Machine-learning estimates, not calculations

Crystal  Theory  Remark  Work of separation [J/m²]
Mg₂NF(001) covered by BaNbO₃(100)  surrogate r2SCAN+rVV10  this method failed a lab check: work of separation  3.08
Fd-3m Si(111) on P-3m1 Nd2O3(0001)  surrogate r2SCAN+rVV10  -  1.45